Machine-learning estimates, not calculations

With estimated hybrid DFT (HSE06), we obtain for interstitial S diffusion in θ-Al2O3 (2+ charge state) a migration barrier of 0.8 eV.
Calculations on the H-P pair (H_i–P_Si) in α-quartz SiO2 with ML-hybrid DFT (HSE06) yield a binding energy E_b (Fermi level in the middle of the gap, isolated defects minus complex) of -0.01 eV.
With ML-hybrid DFT (HSE06), we obtain for the Si-Li pair (SiGa–LiGa) in zinc-blende GaAs (remark: shallow levels aren't counted) a (0/−) CTL above the VBM of 0.06 eV.
Calculations on the Pd-Pd pair (PdSi–PdSi) in diamond cubic Si with surrogate hybrid DFT (HSE06) (remark: shallow levels aren't counted) yield a (0/−) CTL above the VBM of 0.88 eV.
With estimated hybrid DFT (HSE06), we obtain for the Te-As pair (TeC–AsC) in 4H-SiC (remark: shallow levels aren't counted) a (3+/+) CTL above the VBM of 1.99 eV.
Calculations on the S-C pair (SO–CO) in monoclinic ZrO2 (space group P21/c, monoclinic) with ML-hybrid DFT (HSE06) (remark: shallow levels aren't counted) yield a (4+/2+) CTL above the VBM of 2.62 eV.
Calculations on the Ni-Cu pair (Ni_i–Cu_i) in c-In2O3 with ML-hybrid DFT (HSE06) (remark: shallow levels aren't counted) yield a (3+/2+) CTL above the VBM of 1.72 eV.
With ML-estimated hybrid DFT (HSE06), we obtain for interstitial Li next to interstitial O in wurtzite GaN (space group P63mc) a binding energy E_b (Fermi level at the conduction band minimum, isolated defects minus complex) of 1.5 eV.
With estimated DFT (r2SCAN), we obtain for diffusion of Ti-site Fe via Ti vacancies in rock-salt TiC a migration barrier of 5.02 eV.
With ML-hybrid DFT (HSE06), we obtain for the Fe-P pair (Fe_i–P_La) in hexagonal La2O3 (space group P-3m1, trigonal) a binding energy E_b (P_La^{••} + Fe_i^{•} -> (P_La-Fe_i)^{•••}, isolated defects minus complex) of 0.53 eV.
With surrogate hybrid DFT (HSE06), we obtain for the Sn-Si pair (SnGa–SiIn) in InGaZnO4 (space group P2/m, monoclinic) (ordered alloy phase) a binding energy E_b (neutral defects, isolated defects minus complex) of -0.22 eV.
Calculations on the S-La pair (SN–LaAl) in w-AlN with ML-estimated hybrid DFT (HSE06) yield a binding energy E_b (La_Al^{×} + S_N^{×} -> (La_Al-S_N)^{×}, isolated defects minus complex) of 0.23 eV.
With estimated hybrid DFT (HSE06), we obtain for the O-Ge pair (OF–GeCa) in cubic CaF2 (remark: shallow levels aren't counted) a (2+/+) CTL below the CBM of 7.3 eV.
With ML-estimated hybrid DFT (HSE06), we obtain for the Ni-Na pair (Ni_i–Na_Mo) in 2H-MoS2 (space group P63/mmc, hexagonal) a binding energy E_b (Na_Mo′′ + Ni_i^{×} -> (Na_Mo-Ni_i)′′, isolated defects minus complex) of 1.43 eV.
Calculations on interstitial Ni diffusion in monoclinic HfO2 (1+ charge state) with ML-estimated hybrid DFT (HSE06) yield a migration barrier of 2.72 eV.
With estimated hybrid DFT (HSE06), we obtain for interstitial Ag diffusion in diamond-cubic C (1+ charge state) a migration barrier of 3.97 eV.
With ML-hybrid DFT (HSE06), we obtain for Cu on the B site adjacent to C on the N site in BN (space group F-43m) a binding energy E_b (neutral defects, isolated defects minus complex) of 1.45 eV.
Calculations on the N-Al pair (N_i–Al_Zn) in zincite (ZnO) with ML-hybrid DFT (HSE06) (remark: shallow levels aren't counted) yield a (+/0) CTL above the VBM of 0.99 eV.
Calculations on the Hf-Al pair (HfB–AlB) in cubic BAs with ML-hybrid DFT (HSE06) yield a binding energy E_b (Al_B^{×} + Hf_B^{•} -> (Al_B-Hf_B)^{•}, isolated defects minus complex) of 0.01 eV.
Calculations on the Si-Li pair (SiAl–LiAl) in rhombohedral LaAlO3 with ML-predicted hybrid DFT (HSE06) yield a binding energy E_b (Li_Al^{•} + Si_Al^{•} -> (Li_Al-Si_Al)^{••}, isolated defects minus complex) of 0.17 eV.
Calculations on the Mg-B pair (MgHf–BHf) in ordered Hf0.5Zr0.5O2 (space group Pc, monoclinic) (ordered alloy phase) with estimated hybrid DFT (HSE06) (remark: shallow levels aren't counted) yield a (−/3−) CTL above the VBM of 1.75 eV.
With estimated hybrid DFT (HSE06), we obtain for the vacancy-Zn pair (VO–ZnY) in C-type Y2O3 (remark: shallow levels aren't counted) a (−/2−) CTL above the VBM of 5.16 eV.
Calculations on Cr migration by the interstitial mechanism in WSe2 (space group P63/mmc) (bulk 2H, charge +1) with ML-estimated DFT (r2SCAN) yield a migration barrier of 0.87 eV.
With ML-estimated DFT (r2SCAN), we obtain for interstitial Sb diffusion in diamond-cubic Ge (2+ charge state) a migration barrier of 1.34 eV.